Values estimated by a neural network for possibly hypothetical materials

Calculations on O_i in BaCa2Zr3GeO11 (space group P1) with ML-HSE06 (remark: further charges may be stable) yield a transition level ε(1+/0) measured from the VBM of 0.93 eV. With ML-r2SCAN+rVV10 with HSE06 band edges, we obtain for ML h-BN contacted by ZrTe2 (remark: this method failed a lab check) an n-SBH of 3.85 eV. Calculations on glassy Ta–Hf–O (19.3 at.% Ta, 10.8 at.% Hf and 69.9 at.% O) with ML-r2SCAN with HSE06's shift (remark: a learned potential made the glass; this method failed a lab check) yield an estimated Tauc-plot optical bandgap of 4.77 eV. With an ML model of the study of a defect (r2SCAN, against HSE06's band edges, with one trapped carrier's self-interaction removed), we obtain for Al on N's site in C7H5ClN2O3 (space group P21/c) (remark: further charges may be stable) an E_form (mid-gap Fermi level, growth conditions favoring the defect) of 3.83 eV. With ML-r2SCAN, we obtain for Ta6CN2 (space group P-31m) a bulk modulus B0 of 294 GPa. With ML-r2SCAN+U, we obtain for Mn23FeO32 (space group P-1) (remark: without LO-TO splitting) a highest optical phonon frequency at Γ of 615 cm⁻¹. Calculations on a VB2(0001) slab (space group P6/mmm) with ML-PBEsol yield a surface energy of 3.11 J/m^2. With ML-r2SCAN+rVV10, we obtain for Pnma P2O5(100) on P4/nmm LaSF(001) (remark: this method failed a lab check) a work of separation W_sep of 0.23 J/m^2. Calculations on Ac5Sc3IrS3O12 (space group P-1) with ML-r2SCAN+U yield an orientation-averaged linear expansion coefficient α(300 K) of 8.5 10⁻⁶/K. With ML-r2SCAN+rVV10 with HSE06 band edges, we obtain for hexagonal CdSe(10-10) contacted by fcc Au(111) (remark: this method failed a lab check) an n-SBH of 0.38 eV. With ML-HSE06, we obtain for Si5Se6S4 (space group I-4) an estimated band gap of 3.51 eV. With ML-r2SCAN, we obtain for Rh2PtSn4 (space group C2/m) an E_f of -0.44 eV per atom. With ML-HSE06 with spin–orbit coupling, we obtain for the InGaAs (43.75% In)/AlAsP (25% P) interface, (001) orientation, at the in-plane lattice constant of InP (remark: this method failed a lab check) a conduction band discontinuity ΔEc (positive if higher in AlAs0.75P0.25) of 0.47 eV. With ML-r2SCAN, quasi-harmonic to first order, we obtain for CdSe (space group P63/mmc) a mean linear thermal expansion coefficient at 300 K from r2SCAN of 15.2 10⁻⁶/K. Calculations on glassy SnPTeSe (atomic ratio Sn:P:Te:Se = 5:31:37:27) with ML-r2SCAN with HSE06's shift (remark: a learned potential made the glass; this method failed a lab check) yield an estimated Tauc-plot optical bandgap of 0.79 eV. With ML-r2SCAN+rVV10 with HSE06 band edges, we obtain for monoclinic MgMoO4(110) contacted by hexagonal C(0001) (remark: this method failed a lab check) an n-SBH of 1.58 eV.